Please note that all values here are machine-learned estimates of the indicated method's results, not actual calculations or measurements. Some random noise has been added.

If you need the relaxed separation work for a layer of W (110) on a substrate of HfN (110) with 2.3 C atoms per square nanometre sandwiched between them (remark: this method has passed no lab check, and failed one on pairs that react), surrogate r2SCAN+rVV10 gives about 4.3 J/m^2.
Entry for the Ru (0001)/LiAlO$_2$ (100) boundary decorated with a sheet density of 1.4e15 S atoms per cm² (remark: this method failed a lab check: a work of adhesion's change between two substrates): surrogate r2SCAN+rVV10 relaxed separation work (lower of the values for leaving the impurity on the film or on the substrate) = 0.5 J/m^2.
Note that the surrogate r2SCAN+rVV10 work of adhesion (energy per area to part the interface into relaxed surfaces, leaving the impurity where the energy is lower) for an overlayer of Pd (111) on VB (111) with an amount of Si equivalent to 0.44 ML at the buried interface (remark: this method has passed no lab check, and failed one on pairs that react) is about 2.9 J/m^2.
For an interface holding F impurities at 1.0e15 cm⁻² between RuAl (110) and IrO$_2$ (110) (remark: this method has passed no lab check, and failed one on pairs that react), the surrogate r2SCAN+rVV10 interfacial work of separation is 1.4 J/m^2.
The interfacial work of separation (both surfaces relaxed, impurity retained by the one that binds it more strongly) for the Ta (110)/C-ended Ti$_3$AlC (111) boundary decorated with S at 0.38 monolayer coverage (remark: this method has passed no lab check, and failed one on pairs that react), according to surrogate r2SCAN+rVV10, is 3.05 J/m^2.
In surrogate r2SCAN meta-GGA, the work of separation (relaxed, with the impurity staying on whichever surface gives the lower energy) associated with the Pt (111)-on-B-ended TiB$_2$ (0001) interface carrying S at a coverage of 0.22 ML (remark: not checked against measurements) is 1.5 J/m^2.
The surrogate r2SCAN meta-GGA result for the work of adhesion (energy per area to part the interface into relaxed surfaces, leaving the impurity where the energy is lower) of an interface holding O at 0.71 monolayer coverage between Cu (111) and NiSi (011) (remark: not checked against measurements) is 1.0 J/m^2.
The surrogate r2SCAN meta-GGA value of the relaxed work of separation (impurity left on the energetically preferred surface) for the Pt (001)/RuO$_2$ (100) interface after the addition of an amount of H equivalent to 0.36 ML (remark: not checked against measurements) is 1.38 J/m^2.
The surrogate r2SCAN meta-GGA number for the relaxed separation work of an overlayer of RuAl (110) on LaAlO$_3$ (10$\bar{1}$4) with 1.1e15 atoms/cm² of H at the buried interface (remark: not checked against measurements) is about 1.2 J/m^2.
The relaxed adhesion energy (work per area to split the interface, minimized over which surface keeps the impurity) for WO$_2$ (111) coated with W (110), with 2/3 ML of S at the boundary (remark: this method has passed no lab check, and failed one on pairs that react), according to surrogate r2SCAN+rVV10, is 0.83 J/m^2.
In the surrogate r2SCAN+rVV10 description of Co (0001) in contact with N-ended MoN (11$\bar{2}$0) across an interface containing 1.3e15 atoms/cm² of Cl (remark: this method has passed no lab check, and failed one on pairs that react), the work of separation after relaxation is about 1.54 J/m^2.
Surrogate r2SCAN meta-GGA relaxed film-substrate work of separation for Cu (001) deposited over B at an areal density of 3.9 nm^-2 on CaF$_2$ (111) (remark: not checked against measurements): about 0.3 J/m^2.
Within surrogate r2SCAN+rVV10, the relaxed separation energy per unit area for Pd (111) deposited over 4.7 atoms/nm² of Zr on BaO (001) (remark: this method failed a lab check: a work of adhesion's change between two substrates) comes to 1.47 J/m^2.
Our surrogate r2SCAN meta-GGA estimate of the separation energy per unit area (after relaxation, impurity kept on the side that minimizes the energy) for Sn (100)/W-ended WC (0001) with 1.1e15 C atoms per square centimetre between film and substrate (remark: not checked against measurements) is 1.63 J/m^2.
